Estimated by a model fitted to DFT

Q: What does estimated r2SCAN+rVV10 give for a hexagonal Ti2GaC(0001)/orthorhombic ScSi(010) stack?
A: The work of separation is 2.86 J/m².

Q: What does estimated r2SCAN+rVV10 give for a cubic Au(110)/trigonal GaAsO4(01-12) stack (remark: this method failed a lab check: work of separation)?
A: The work of separation is 0.79 J/m².

Q: What does estimated r2SCAN+rVV10 give for an orthorhombic YSi(001)/cubic LuMg(100) stack?
A: The work of separation is 2.06 J/m².

Q: What does estimated r2SCAN+rVV10 give for a hexagonal WN(0001)/monoclinic MoTe2(001) stack?
A: The work of separation is 1.61 J/m².

Q: What does estimated r2SCAN+rVV10 give for a cubic BP(110)/tetragonal Bi2O2Se(112) stack?
A: The work of separation is 0.62 J/m².

Q: What does estimated r2SCAN+rVV10 give for P42/mnm RuO2(100) on Pm-3m ScPt3(110)?
A: The work of separation is 2.81 J/m².

Q: What does estimated r2SCAN+rVV10 give for a tetragonal Nb5Se4(100)/cubic Fe(110) stack?
A: The work of separation is 1.99 J/m².

Q: What does estimated r2SCAN+rVV10 give for a cubic ZrO2(110)/trigonal Te(10-10) stack?
A: The work of separation is 0.52 J/m².

Task: estimate the estimated r2SCAN+rVV10 result for R-3m RbSmSe2(0001) on C2/c YNbO4(010).
Answer: work of separation 0.27 J/m²

Task: estimate the estimated r2SCAN+rVV10 result for a hexagonal Nb5N6(10-10)/cubic C(110) stack (remark: this method failed a lab check: work of separation).
Answer: work of separation 4.48 J/m²

Q: What does estimated r2SCAN+rVV10 give for a tetragonal PaAs2(001)/cubic NbO(100) stack?
A: The work of separation is 2.33 J/m².

Q: What does estimated r2SCAN+rVV10 give for a hexagonal YSi2(11-20)/cubic Mo3Si(111) stack?
A: The work of separation is 3.73 J/m².

Q: What does estimated r2SCAN+rVV10 give for Pa-3 PdSb2(100) on P212121 KAs(001) (remark: this method failed a lab check: work of separation)?
A: The work of separation is 0.64 J/m².

Task: estimate the estimated r2SCAN+rVV10 result for an orthorhombic Nb3B4(001)/tetragonal RuO2(110) stack.
Answer: work of separation 4.63 J/m²

Q: What does estimated r2SCAN+rVV10 give for a cubic Nb(110)/cubic Mg2GeO4(110) stack (remark: this method failed a lab check: work of separation)?
A: The work of separation is 2.82 J/m².

Q: What does estimated r2SCAN+rVV10 give for a cubic TmTl(100)/cubic TbZn(100) stack?
A: The work of separation is 3.51 J/m².